Ca2CdZnS4 (I-4) / ML-HSE06 / predicted electronic band gap 3.52 eV